crystal; symmetry; system; theory; remark; result
amorphous Ge39Te55Se6; -; -; ML-r2SCAN with HSE06's shift; "a learned potential made the glass; this method failed a lab check"; predicted Tauc gap 0.44 eV
P42/mnm MoO2(001) on Immm KO(011); -; -; ML-r2SCAN+rVV10 with HSE06 band edges; this method failed a lab check; electron barrier 2.50 eV
MgBeSn2P4; No. 82; -; ML-HSE; -; electronic permittivity 8.8
CaCuPdF6; P42nm; (100) surface; ML-r²SCAN; -; ionization energy 7.01 eV
CaTa9Ti26Cr18; No. 119; -; ML-r²SCAN; -; bulk modulus 117 GPa
K2Li2CeS4; C2/m; -; ML-r2SCAN+rVV10; -; hole mass 2.24 m_e
glassy Se58Ag22Sn20; -; -; ML-r2SCAN+rVV10; a learned potential made the glass; density 6.10 g/cm³
Sc4PtSi3; No. 123; (102) facet; ML-r2SCAN+rVV10; -; work function 3.81 eV